Ca₀.₄₅Ta₀.₄₁Ba₀.₁₄OxNy glass (N/(N+O) = 0.46)
functional: ML-DFT-r2SCAN
remark: a learned potential made the glass
dielectric constant κ (static): 15.6

NbNaO₃ (space group C2/m)
functional: ML-DFT-r2SCAN
hole eff. mass: 6.8 m0